Surrogate-model predictions

Formula & Case & Theory & Result \\
\hline
indium phosphide (InP) & complex formed by a B substitutional on In and a Fe substitutional on In & estimated HSE & association energy (energy released on pairing) for (B$_{\mathrm{In}}$–Fe$_{\mathrm{In}}$)$^{0}$ formed from B$_{\mathrm{In}}^{0}$ + Fe$_{\mathrm{In}}^{0}$ -0.02 eV \\
A-lanthanum oxide & complex formed by a F substitutional on O and Cl in an interstitial position & surrogate HSE & association energy (energy released on pairing) for (F$_{\mathrm{O}}$–Cl$_{\mathrm{i}}$)$^{+2}$ formed from F$_{\mathrm{O}}^{+1}$ + Cl$_{\mathrm{i}}^{+1}$ 0.02 eV \\